A fitted model's guesses for real and hypothetical materials (not calculations):

With ML-r2SCAN+rVV10, we obtain for NiAl (110)/fluorite-type CoSi2 (111) (remark: this method failed a lab check) a work of separation of 3.07 J/m². With ML-r2SCAN+rVV10, we obtain for Al3Sc (111)/ruthenium diboride-type RuB2 (110) (remark: this method failed a lab check) a work of separation of 3.22 J/m². With ML-r2SCAN+rVV10, we obtain for Hf(0001) on CeO2(111) (fluorite structure) (remark: this method failed a lab check) a work of separation of 3.11 J/m². Calculations on Co (0001)/scheelite-type PbWO4 (001) with ML-r2SCAN+rVV10 (remark: this method failed a lab check) yield a work of separation of 0.88 J/m². With ML-r2SCAN+rVV10, we obtain for Sn(100) on Pt2Si(101) (ThH2 structure) (remark: this method failed a lab check) a work of separation of 1.93 J/m². Calculations on Ba(110) on Pt2Si(112) (ThH2 structure) with ML-r2SCAN+rVV10 (remark: this method failed a lab check) yield a work of separation of 2.48 J/m². Calculations on Pt (001)/ruthenium diboride-type RuB2 (110) with ML-r2SCAN+rVV10 (remark: this method failed a lab check) yield a work of separation of 4.54 J/m². With ML-r2SCAN+rVV10, we obtain for Ir(001) on CoSi(001) (FeSi structure) (remark: this method failed a lab check) a work of separation of 4.88 J/m². With ML-r2SCAN+rVV10, we obtain for Cd (0001)/orthorhombic perovskite-type CaSnO3 (001) (remark: this method failed a lab check) a work of separation of 0.78 J/m². With ML-r2SCAN+rVV10, we obtain for Ru (0001)/MnP-type PtSi (111) (remark: this method failed a lab check) a work of separation of 3.85 J/m². Calculations on Cr (110)/δ-MoN-type MoN (0001) with ML-r2SCAN+rVV10 (remark: this method failed a lab check) yield a work of separation of 4.65 J/m². Calculations on RuAl (110)/Pd-terminated delafossite-type PdCoO2 (0001) with ML-r2SCAN+rVV10 (remark: this method failed a lab check) yield a work of separation of 4.90 J/m². Calculations on Nb(110) on MoC(10−11) (tungsten carbide structure) with ML-r2SCAN+rVV10 (remark: this method failed a lab check) yield a work of separation of 4.45 J/m². Calculations on Pd (111)/rutile-type MgF2 (101) with ML-r2SCAN+rVV10 (remark: this method failed a lab check) yield a work of separation of 0.59 J/m². With ML-r2SCAN+rVV10, we obtain for Ir (001)/fluorite-type CaF2 (111) (remark: this method failed a lab check) a work of separation of 0.55 J/m². Calculations on Ru(0001) on TiO2(101) (rutile structure) with ML-r2SCAN+rVV10 (remark: this method failed a lab check) yield a work of separation of 1.78 J/m². With ML-r2SCAN+rVV10, we obtain for Bi (0001)/Si-terminated W5Si3-type W5Si3 (110) (remark: this method failed a lab check) a work of separation of 0.84 J/m². With ML-r2SCAN+rVV10, we obtain for Ag(001) on Bi2O3(−101) (bismite structure) (remark: this method failed a lab check) a work of separation of 0.64 J/m². With ML-r2SCAN+rVV10, we obtain for Pb (001)/SiO2 (101) (α-cristobalite type) (remark: this method failed a lab check) a work of separation of 0.19 J/m². Calculations on Os (0001)/wurtzite-type BeO (10−10) with ML-r2SCAN+rVV10 (remark: this method failed a lab check) yield a work of separation of 0.86 J/m². With ML-r2SCAN+rVV10, we obtain for Ca (111)/N-terminated TaN (10−12) (tungsten carbide type) (remark: this method failed a lab check) a work of separation of 2.44 J/m². With ML-r2SCAN+rVV10, we obtain for Ca(111) on NaF(110) (rock salt structure) (remark: this method failed a lab check) a work of separation of 0.75 J/m². Calculations on CuAu (101)/La-terminated X1 oxyorthosilicate-type La2SiO5 (010) with ML-r2SCAN+rVV10 (remark: this method failed a lab check) yield a work of separation of 0.84 J/m². Calculations on Ir (111)/N-terminated δ-MoN-type MoN (11−20) with ML-r2SCAN+rVV10 (remark: this method failed a lab check) yield a work of separation of 2.40 J/m². With ML-r2SCAN+rVV10, we obtain for Sn(100) on LaScO3(001) (orthorhombic perovskite structure) (remark: this method failed a lab check) a work of separation of 0.82 J/m². With ML-r2SCAN+rVV10, we obtain for RuAl (110)/B-type pentoxide-type Nb2O5 (100) (remark: this method failed a lab check) a work of separation of 1.46 J/m². Calculations on AgMg(110) on B-ended MgB2(0001) (aluminium diboride structure) with ML-r2SCAN+rVV10 (remark: this method failed a lab check) yield a work of separation of 3.25 J/m². With ML-r2SCAN+rVV10, we obtain for Rh (001)/B-terminated aluminium diboride-type MgB2 (0001) (remark: this method failed a lab check) a work of separation of 5.72 J/m². With ML-r2SCAN+rVV10, we obtain for Li (110)/rock salt-type MgO (110) (remark: this method failed a lab check) a work of separation of 1.83 J/m². With ML-r2SCAN+rVV10, we obtain for Co(0001) on WC-ended W2C(110) (ζ-Fe2N structure) (remark: this method failed a lab check) a work of separation of 4.29 J/m². Calculations on Al(111) on Mo2C(111) (ζ-Fe2N structure) with ML-r2SCAN+rVV10 (remark: this method failed a lab check) yield a work of separation of 3.22 J/m². Calculations on Pt (001)/scheelite-type SrMoO4 (001) with ML-r2SCAN+rVV10 (remark: this method failed a lab check) yield a work of separation of 0.83 J/m².